Values estimated by a neural network for real and hypothetical materials

interface of Cd0.1875Mg0.8125S0.6875Te0.3125 with In0.3125Al0.6875As0.375Sb0.625 grown on AlSb(001) by ML-HSE06 + SOC (remark: this method failed a lab check) => electron barrier from the first layer into the second 0.11 eV
InAs0.1875P0.8125/In0.625Al0.375As on In0.5625Al0.4375P(001) by ML-HSE06 + SOC (remark: this method failed a lab check) => electron barrier from the first layer into the second 0.19 eV
interface of Zn0.8125Cd0.1875Se with Zn0.9375Mg0.0625S0.3125Se0.6875 grown on Si0.5Ge0.5(001) by ML-HSE06 + SOC (remark: this method failed a lab check) => electron barrier from the first layer into the second 0.25 eV
interface of In0.3125Al0.375Ga0.3125As with Al0.6875Ga0.3125P grown on In0.125Al0.875As(001) by ML-HSE06 + SOC (remark: this method failed a lab check) => electron barrier from the first layer into the second -0.20 eV
interface of In0.3125Ga0.6875As0.75Sb0.25 with In0.625Ga0.375P grown on AlAs(001) by ML-HSE06 + SOC (remark: this method failed a lab check) => electron barrier from the first layer into the second 0.23 eV
interface of In0.5Ga0.5As with MgSe0.9375Te0.0625 grown on InP(001) by ML-HSE06 + SOC (remark: this method failed a lab check) => electron barrier from the first layer into the second 1.01 eV
In0.4375Ga0.5625As/InAs0.75P0.25 on GaAs(001) by ML-HSE06 + SOC (remark: this method failed a lab check) => electron barrier from the first layer into the second -0.14 eV
interface of In0.3125Ga0.6875As with In0.375Ga0.625As0.5625P0.4375 grown on InP(001) by ML-HSE06 + SOC (remark: this method failed a lab check) => electron barrier from the first layer into the second 0.22 eV
InAs/In0.3125Al0.125Ga0.5625Sb on InP(001) by ML-HSE06 + SOC (remark: this method failed a lab check) => electron barrier from the first layer into the second 0.93 eV
Al0.9375Ga0.0625Sb/In0.5625Ga0.4375As0.8125P0.1875 on InAs(001) by ML-HSE06 + SOC (remark: this method failed a lab check) => electron barrier from the first layer into the second -1.20 eV
ZnSe/In0.1875Ga0.8125As0.75P0.25 on GaAs(001) by ML-HSE06 + SOC (remark: this method failed a lab check) => electron barrier from the first layer into the second -0.17 eV
interface of Al0.5Ga0.5N with Cd0.0625Zn0.9375O grown on Cd0.25Zn0.75O(0001) by ML-HSE06 + SOC (remark: this method failed a lab check) => electron barrier from the first layer into the second -0.97 eV
interface of InAs0.875Sb0.125 with GaAs0.0625Sb0.9375 grown on InAs(001) by ML-HSE06 + SOC (remark: this method failed a lab check) => electron barrier from the first layer into the second 0.80 eV
interface of Si with Si0.40625Ge0.59375 grown on Si0.375Ge0.625(001) by ML-HSE06 + SOC (remark: this method failed a lab check) => electron barrier from the first layer into the second 0.54 eV
Al0.6875Ga0.3125Sb/Hg0.125Cd0.25Mg0.625Te on CdTe(001) by ML-HSE06 + SOC (remark: this method failed a lab check) => electron barrier from the first layer into the second 0.09 eV
interface of Si0.21875Ge0.78125 with Al0.3125Ga0.6875As grown on In0.25Ga0.75P(001) by ML-HSE06 + SOC (remark: this method failed a lab check) => electron barrier from the first layer into the second 0.19 eV
interface of AlAs0.5Sb0.5 with GaAs0.5625Sb0.4375 grown on InP(001) by ML-HSE06 + SOC (remark: this method failed a lab check) => electron barrier from the first layer into the second -0.42 eV
interface of GaP0.25Sb0.75 with In0.9375Ga0.0625P grown on GaAs0.6875Sb0.3125(001) by ML-HSE06 + SOC (remark: this method failed a lab check) => electron barrier from the first layer into the second -0.47 eV
interface of In0.3125Ga0.6875As0.75Sb0.25 with Al0.0625Ga0.9375As0.3125Sb0.6875 grown on GaSb(001) by ML-HSE06 + SOC (remark: this method failed a lab check) => electron barrier from the first layer into the second 0.42 eV
Al0.5625Ga0.4375As0.9375P0.0625/In0.625Al0.375P on In0.375Ga0.625P(001) by ML-HSE06 + SOC (remark: this method failed a lab check) => electron barrier from the first layer into the second -0.08 eV
interface of GaAs0.25P0.5Sb0.25 with In0.8125Al0.1875P grown on GaAs(001) by ML-HSE06 + SOC (remark: this method failed a lab check) => electron barrier from the first layer into the second -0.20 eV
interface of In0.8125Ga0.1875As with In0.5625Al0.4375As0.5Sb0.5 grown on GaSb(001) by ML-HSE06 + SOC (remark: this method failed a lab check) => electron barrier from the first layer into the second 0.81 eV
In0.6875Al0.3125As0.6875P0.3125/AlSb on In0.8125Ga0.1875Sb(001) by ML-HSE06 + SOC (remark: this method failed a lab check) => electron barrier from the first layer into the second 1.00 eV
interface of Al0.5625Ga0.4375P with In0.125Al0.875P grown on InP(001) by ML-HSE06 + SOC (remark: this method failed a lab check) => electron barrier from the first layer into the second 0.01 eV